Estimates for ideal, clean interfaces

At the ML-predicted r2SCAN+rVV10 level, hexagonal SrPd₅(10-10) on hexagonal LaSeF(10-12) (remark: this method failed a lab check: work of separation) shows an ideal work of separation (W_sep) of 1.8 J/m².
According to ML-predicted r2SCAN+rVV10, I41/amd WB(001) on Fddd TiGe2(111) has an ideal work of separation (W_sep) of 2.55 J/m².